Estimates, from a fitted model

Columns: ML-estimated static permittivity; ML-estimated bulk modulus B [GPa]
Bi0.76Y0.24VO4 32, 85
Ca5Ru2SeO12 13, 118
VZnAgO4 10, 85
BaBeLi4O4 12, 77
O3YYb 19, 153
Ba8Ta2Mn2Si4O23 16, 109
Y0.85Ba2NbLu0.15Ce0.016O6.032 (space group Fm-3m) 44, 146
Sr0.95Cd0.05Se (space group Fm-3m) 10, 46.4
Nb3Cr3GePbO15 34, 155
La6Rh4O15 20, 148
La2Dy2Ga2S9 18, 70
Sr0.4Ca0.6Co0.92Al0.16Si1.92O6 8, 118
H5LaO8S2 7.0, 36.8
Ni3W2SeO11 (space group P-1) 11, 125
Sr4GdB3O10 11, 91
Hf3SiO8 (space group Pbcn) 17, 230
NaGeBO4 (space group I-4) 6.3, 73
Ba5Ta2P2S15 (space group P-3m1) 13, 30.2
LuCr6FeSe12 16, 68
BaNb0.2Ta1.8Bi2O9 290, 105
CsTi3IN2O12 20, 52
MgGeP2 11, 71
Li5YGe4O12 (space group P21/c) 8, 78
TbBi2HO4 (space group P4/mmm) 26, 81
Co2ScO4 12, 202
Cd0.9Zn0.1As2 17, 46.2
Tl9ZnPb3Br15Cl2 28, 18.0
Ca4YIn3O10 (space group Cm) 16, 129
Ba3CdNb2O9 57, 133
Cu0.13Zn0.87SeO3 9, 47.0
LaNdO3 29, 132
KLi2I3O9 7.6, 29.7